Estimated by a model fitted to DFT

LaZn(100) (Pm3̄m)/SiO₂(001) (I4̄2d) stack / estimated r2SCAN+rVV10 (remark: this method failed a lab check: work of separation) / work of separation: 2.8 J/m²
Li(110) on AlF3(11−20) (rhombohedral trifluoride structure) / estimated r2SCAN+rVV10 (remark: this method failed a lab check: a work of adhesion's change between two substrates) / work of separation: 1 J/m²
W(100) (Im3̄m)/Nb₃Te(110) (Pm3̄n) stack / estimated r2SCAN+rVV10 / work of separation: 6.1 J/m²
InS(101) (Pnnm)/MgGeAs₂(100) (I4̄2d) stack / estimated r2SCAN+rVV10 / work of separation: 0.8 J/m²
Pnnm FeSe2(101) on Fm-3m Rb2Te(110) / estimated r2SCAN+rVV10 / work of separation: 0.4 J/m²
HoMg(100) (Pm3̄m)/MoO₃(100) (Pnma) stack / estimated r2SCAN+rVV10 (remark: this method failed a lab check: work of separation) / work of separation: 5.6 J/m²
TiGa₃(101) (I4/mmm)/GdTaO₄(010) (P2/c) stack / estimated r2SCAN+rVV10 (remark: this method failed a lab check: work of separation) / work of separation: 1.2 J/m²
BaZnO₂(011̄2) (P3₁21)/Ba₃MgNb₂O₉(101̄2) (P3̄m1) stack / estimated r2SCAN+rVV10 / work of separation: 2.1 J/m²
Si₂N₂O(110) (Cmc2₁)/MgTi₂O₅(001) (Cmcm) stack / estimated r2SCAN+rVV10 / work of separation: 2 J/m²
ScB₂(0001) (P6/mmm)/NbB₂(0001) (P6/mmm) stack / estimated r2SCAN+rVV10 / work of separation: 8.5 J/m²
PrCd(111) (Pm3̄m)/LaMg₂(111) (Fd3̄m) stack / estimated r2SCAN+rVV10 / work of separation: 1.7 J/m²
CuAlSe₂(110) (I4̄2d)/PbTi₃O₇(001) (P2₁/m) stack / estimated r2SCAN+rVV10 / work of separation: 0.9 J/m²
Cr(111) (Im3̄m)/FePt(101) (P4/mmm) stack / estimated r2SCAN+rVV10 / work of separation: 4.2 J/m²
TiAl-terminated Ti₃AlC(111)–Re(0001) interface / estimated r2SCAN+rVV10 (remark: this method has passed no lab check, and failed one on pairs that react) / work of separation: 5.2 J/m²
I4/m Nb5Te4(100) on R-3m Sb2Te2Se(0001) / estimated r2SCAN+rVV10 (remark: this method failed a lab check: work of separation) / work of separation: 0.2 J/m²
TiSb₂(112) (I4/mcm)/TiO₂(101) (P4₂/mnm) stack / estimated r2SCAN+rVV10 (remark: this method failed a lab check: work of separation) / work of separation: 1.4 J/m²